Estimated by a model fitted to DFT

surrogate DFT-HSE06 gives N on Si's site next to Sc on Si's site in 4H-SiC (P63mc) an E_b ((N_Si-Sc_Si)^{0} formed from N_Si^{+} + Sc_Si^{-}, energy released on pairing) of 1.09 eV.
ML-estimated DFT-HSE06 predicts that interstitial Co next to interstitial H in monoclinic HfO2 (P21/c) has an E_b ((Co_i-H_i)^{4+} formed from Co_i^{3+} + H_i^{+}, energy released on pairing) of -0.49 eV.
ML-estimated DFT-HSE06 gives Fe on Ga's site next to Li on Ga's site in zinc-blende GaAs (F-43m) an E_b ((Fe_Ga-Li_Ga)^{0} formed from Fe_Ga^{0} + Li_Ga^{0}, energy released on pairing) of 0.3 eV.
estimated DFT-HSE06 gives a Cu–C defect pair (Cu_i–C_Ga) in β-gallium sesquioxide an E_b (neutral pair from neutral constituents, energy released on pairing) of 2.52 eV.
ML-DFT-HSE06 gives Te on Si's site next to interstitial vanadium (V, which isn't a vacancy) in diamond cubic Si (Fd-3m) an E_b ((Te_Si-vanadium_i)^{2+} formed from Te_Si^{+} + vanadium_i^{+}, energy released on pairing) of 0.34 eV.
ML-estimated DFT-HSE06 predicts that a vacancy–K defect pair (V_O–K_In) in cubic diindium trioxide has an E_b (Fermi level at the host's own trapped hole's level, energy released on pairing) of 0.69 eV.
ML-estimated DFT-HSE06 gives a Sc–In defect pair (Sc_Cd–In_Cd) in cadmium(II) telluride an E_b (neutral pair from neutral constituents, energy released on pairing) of -0.22 eV.
surrogate DFT-HSE06 predicts that a Ta–Cu defect pair (Ta_Zr–Cu_Hf) in monoclinic ordered Hf0.5Zr0.5O2 (Pc) (an ordered alloy) has an E_b ((Cu_Hf-Ta_Zr)^{4-} formed from Cu_Hf^{3-} + Ta_Zr^{-}, energy released on pairing) of -0.02 eV.